A fitted model's guesses for possibly hypothetical materials (not first-principles results).

ML-r2SCAN+D3 gives amorphous Ge18Ga14S59Sb9 (remark: a learned potential made the glass) a formation energy of -0.41 eV per atom.
ML-r²SCAN gives amorphous Si89Ti11 oxynitride with 30% N (remark: a learned potential made the glass) a formation energy of -2.28 eV per atom.
ML-r2SCAN+D3 gives a-Ga$_{11}$Ge$_{34}$Sb$_4$Se$_{39}$Si$_{12}$ (remark: a learned potential made the glass) a formation energy of -0.16 eV per atom.
ML-r2SCAN+D3 gives a-Ga$_7$Ge$_{20}$Te$_{73}$ (remark: a learned potential made the glass) a formation energy of 0.01 eV per atom.
ML-r²SCAN gives a-Si$_{0.51}$Sr$_{0.44}$La$_{0.05}$O$_{1.535}$ (remark: a learned potential made the glass) a formation energy of -3.18 eV per atom.
ML-r²SCAN gives amorphous Al40Y39Si21 oxide (remark: a learned potential made the glass) a formation energy of -3.37 eV per atom.
ML-r2SCAN+D3 gives a-As$_{27}$Se$_{66}$Te$_7$ (remark: a learned potential made the glass) a formation energy of 0.02 eV per atom.
ML-r²SCAN predicts that a-Si$_{0.96}$Y$_{0.04}$O$_{1.98}$ (remark: a learned potential made the glass) has a formation energy of -2.95 eV per atom.
ML-r2SCAN+D3 gives a-Ga$_7$Se$_{76}$Si$_{17}$ (remark: a learned potential made the glass) a formation energy of -0.27 eV per atom.
ML-r²SCAN gives amorphous As77Ta23 oxynitride with 12% N (remark: a learned potential made the glass) a formation energy of -1.95 eV per atom.
ML-r2SCAN+D3 gives a-As$_{14}$S$_{43}$Sb$_{19}$Se$_{24}$ (remark: a learned potential made the glass) a formation energy of -0.09 eV per atom.
ML-r²SCAN gives amorphous Si74Ti26 oxynitride with 11% N (remark: a learned potential made the glass) a formation energy of -2.70 eV per atom.